Estimated by a model fitted to DFT

| Formula | Symmetry | System | Functional | Result |
|---|---|---|---|---|
| wurtzite gallium(III) nitride | P63mc, No. 186 | Y substitutional on Ga next to a N monovacancy (Y_Ga–V_N) | ML-predicted HSE06 | binding energy of the complex (energy released on pairing) for Fermi level at the conduction band minimum 0.94 eV |
| o-hafnia | Pca21, No. 29 | La substitutional on Hf next to a P substitutional on Hf (La_Hf–P_Hf) | ML-predicted HSE06 | binding energy of the complex (energy released on pairing) for La_Hf^{1-} + P_Hf^{3-} → (La_Hf–P_Hf)^{4-} 0.11 eV |
| alpha-aluminum oxide | - | Hf substitutional on Al next to a W substitutional on Al (Hf_Al–W_Al) | ML-predicted HSE06 | binding energy of the complex (energy released on pairing) for Hf_Al^{0} + W_Al^{1-} → (Hf_Al–W_Al)^{1-} 1.79 eV |